Estimated by a model fitted to DFT

{"compound": "chalcopyrite CuBS2(101)/rock-salt TbN(100)", "method": "surrogate r2SCAN+rVV10", "work of separation per unit area [J/m^2]": 1.2}
{"compound": "orthorhombic HfSi2(010)/cubic CsF(100)", "method": "surrogate r2SCAN+rVV10", "remark": "this method failed a lab check: work of separation", "work of separation per unit area [J/m^2]": 0.7}
{"compound": "α-Ti2Se(110)/hexagonal Ru(10-10)", "method": "surrogate r2SCAN+rVV10", "work of separation per unit area [J/m^2]": 4.7}
{"compound": "hexagonal NbAu2(10-11)/hexagonal BaNiO3(11-20)", "method": "surrogate r2SCAN+rVV10", "remark": "this method failed a lab check: work of separation", "work of separation per unit area [J/m^2]": 2.4}
{"compound": "hexagonal WB2(0001)/scheelite CaWO4(101)", "method": "surrogate r2SCAN+rVV10", "remark": "this method failed a lab check: work of separation", "work of separation per unit area [J/m^2]": 1.2}
{"compound": "tetragonal AgIn5Se8(001)/rhombohedral CuAlO2(01-12)", "method": "surrogate r2SCAN+rVV10", "work of separation per unit area [J/m^2]": 0.5}
{"compound": "monoclinic TaSb2(20-1)/orthorhombic NbB(111)", "method": "surrogate r2SCAN+rVV10", "work of separation per unit area [J/m^2]": 2.3}
{"compound": "orthorhombic Y3Ge5(001)/cubic GaAs(100)", "method": "surrogate r2SCAN+rVV10", "remark": "this method failed a lab check: work of separation", "work of separation per unit area [J/m^2]": 2}
{"compound": "Ba(110)/matlockite-type BiOCl(001)", "method": "surrogate r2SCAN+rVV10", "remark": "this method failed a lab check: a work of adhesion's change between two substrates", "interface separation energy [J/m^2]": 0.9}
{"compound": "delafossite PtCoO2(01-12)/trigonal Hf2N2S(0001)", "method": "surrogate r2SCAN+rVV10", "remark": "this method failed a lab check: work of separation", "work of separation per unit area [J/m^2]": 2.1}
{"compound": "cubic ScPt3(100)/hexagonal NbN(10-10)", "method": "surrogate r2SCAN+rVV10", "work of separation per unit area [J/m^2]": 3.4}
{"compound": "α-Pa(101)/tetragonal CsAgO(101)", "method": "surrogate r2SCAN+rVV10", "remark": "this method failed a lab check: work of separation", "work of separation per unit area [J/m^2]": 2.8}